Estimates from a network trained on simulations for materials that may not exist (not first-principles results):

Crystal	Theory	Remark	Result
Im-3m Ta(110) on P-3m1 SrZn2As2(10-11)	ML-r2SCAN+rVV10	this method failed a lab check	W_sep 1.91 J/m^2
Co (0001)/SrO-terminated SrTiO3 (001) (cubic perovskite type) stack	ML-r2SCAN+rVV10 with HSE06 band edges	-	Schottky barrier Φ_n 0.72 eV